Surrogate-model predictions

Yttrium in place of one zirconium atom paired with a Zn_Zr substitution in Hf0.5Zr0.5O2 in hafnia's polar orthorhombic form, with Hf and Zr in alternate (001) planes was studied in ML-predicted HSE06, where its binding energy (attraction positive) for Y_Zr(0) + Zn_Zr(+1) → Y_Zr–Zn_Zr(+1) equals 0.86 eV.
Within ML-HSE06, Mn at an interstitial site paired with the Li-on-Zn substitution at nearest-neighbour distance in wurtzite ZnO is found to have a binding energy (positive if they attract) (Li_Zn(-1) + Mn_i(+4) → Li_Zn–Mn_i(+3)) of 2.98 eV.
Br on C's site next to interstitial H in diamond was studied in surrogate HSE06, where its binding energy (positive if they attract) (Br_C(0) + H_i(0) → Br_C–H_i(0)) equals 2.87 eV.
Within ML-estimated HSE06, the nearest-neighbour pair of a single F interstitial and the V_C defect in 4H-SiC is found to have a binding energy for E_F pinned at the conduction band's bottom of 1.15 eV.
Within estimated HSE06, an interstitial N atom next to Ge at a site normally held by Ga in InGaZnO4 (P2/m) (an ordered alloy) is found to have a binding energy for Ge_Ga(+1) + N_i(0) → Ge_Ga–N_i(+1) of -0.05 eV.
Vanadium at an interstitial site adjacent to an O atom occupying a Se lattice site in 2H-WSe$_{2}$ was studied in ML-estimated hybrid DFT (HSE06), where its E$_{bind}$ ((O$_\text{Se}$–vanadium$_\text{i}$)$^{•}$ formed from O$_\text{Se}^{×}$ + vanadium$_\text{i}^{•}$, energy cost of separating the pair) equals 0.13 eV.
Ti occupying one Hf site and substitutional P on the Hf site side by side in ferroelectric orthorhombic HfO2 was studied in estimated HSE06, where its binding energy associated with P_Hf(+1) + Ti_Hf(+1) → P_Hf–Ti_Hf(+2) equals 0.49 eV.
Nb on the In sublattice as a nearest neighbour of the Be-on-In substitution in bixbyite In2O3 was studied in surrogate HSE06, where its binding energy (positive if they attract) (Be_In(-1) + Nb_In(+2) → Be_In–Nb_In(+1)) equals 1.03 eV.
Within ML-predicted HSE06, a nearest-neighbor pair of interstitial C and As on the O site in cubic Y2O3 (Ia-3) is found to have a complex binding energy for total charge +3 of 2.66 eV.
The Zn-on-Ge substitution and In at a site normally held by Ge on neighbouring sites in germanium was studied in ML-HSE06, where its neutral complex dissociation energy equals 0.06 eV.
Within estimated HSE06, Mn on Zr's site next to interstitial Co in monoclinic ZrO2 is found to have a binding energy associated with Mn_Zr(-1) + Co_i(+2) → Mn_Zr–Co_i(+1) of 1.1 eV.
Sn on Ge's site next to interstitial Li in SiGe, ordered as zinc blende (the real alloy is random) was studied in ML-estimated HSE06, where its Fermi-level-dependent binding energy at mid-gap equals 0.09 eV.
Within ML-predicted HSE06, C in place of one O atom paired with an extra, interstitial Na atom in ceria (CeO2) is found to have a defect-pair binding energy for C_O(+4) + Na_i(+1) → C_O–Na_i(+5) of -0.21 eV.
A Sb_Ga substitution beside a Sb atom occupying a Ga site in zinc-blende GaAs was studied in ML-HSE06, where its binding energy of the neutral pair equals -0.54 eV.
A nearest-neighbor pair of interstitial Co and P substituting for Ca in fluorite CaF2 was studied in estimated HSE06, where its binding energy of the complex formed via P_Ca(+3) + Co_i(+3) → P_Ca–Co_i(+6) equals -1.61 eV.
A complex of an As_O substitution and a carbon atom occupying a titanium site in anatase TiO2 (I41/amd) was studied in estimated HSE06, where its E_B (neutral) equals 1.93 eV.
Within ML-estimated HSE06, a Na_In substitution next to an As_i interstitial in CuAu-I ordered InGaAs2 (an ordered alloy) is found to have a binding energy (positive if they attract) (Na_In(-1) + As_i(+1) → Na_In–As_i(0)) of 1.63 eV.
A nearest-neighbor pair of Re at an Al site and As at an Al site in wurtzite AlN was studied in estimated HSE06, where its binding energy of the pair in charge state -1 equals 0.87 eV.
Within estimated HSE06, a single O vacancy next to Cu at an interstitial site in monoclinic Ga2O3 is found to have a complex binding energy for total charge +1 of 0.96 eV.
Within estimated HSE06, interstitial Cl immediately neighbouring the Cd-on-Ga substitution in wurtzite GaN is found to have a pair binding energy for a Fermi level at the conduction band's bottom of -0.03 eV.
As on Si's site next to interstitial Mn in silicon was studied in surrogate HSE06, where its binding energy evaluated at the conduction band's bottom equals 0.36 eV.
Within ML-HSE06, a complex of an extra, interstitial chlorine atom and a manganese atom at an interstitial site in α-Al2O3 (R-3c) is found to have a neutral binding energy of 2.26 eV.
Within ML-predicted HSE06, silver in place of one silicon atom paired with substitutional iron on the silicon sublattice in α-quartz SiO2 is found to have a binding energy (positive if they attract) (Ag_Si(-1) + Fe_Si(-1) → Ag_Si–Fe_Si(-2)) of 0.37 eV.
Ba on the Hf sublattice adjacent to substitutional Zr on the Hf site in HfSiO4 (I41/amd) was studied in ML-estimated HSE06, where its binding energy of the +1 complex equals 0.03 eV.
Within ML-predicted HSE06, substitutional Zr on the Sr sublattice paired with a V_Sr vacancy in tetragonal SrTiO3 is found to have a binding energy (positive if they attract) (Fermi level at the conduction band's bottom) of 0.05 eV.
Within surrogate HSE06, Fe on Si's site next to a vacancy of Si in beta-Si3N4 (P63/m) is found to have a complex binding energy, Fe_Si(+1) + v_Si(0) → Fe_Si–v_Si(+1) of 1.03 eV.
Ag on Ga's site next to Fe on Ga's site in zinc-blende GaP (F-43m) was studied in surrogate HSE06, where its binding energy in the neutral charge state equals 0.33 eV.
Within ML-HSE06, F on O's site next to interstitial Cl in orthorhombic Si2N2O is found to have a binding energy at E_F = the conduction band's bottom of 0.22 eV.
An Al_B substitution paired with Ca on the B site in h-BN was studied in surrogate HSE06, where its binding energy of the pair in charge state +1 equals 0.99 eV.
One Be atom in an interstitial position as a nearest neighbour of interstitial Cu in rock-salt MgO was studied in ML-estimated HSE06, where its Fermi-level-dependent binding energy at mid-gap equals -0.46 eV.
Sb substituting for Ge in the first coordination shell of substitutional Br on the O site in rutile GeO2 was studied in estimated HSE06, where its binding energy when E_F lies at the valence band's top equals -0.79 eV.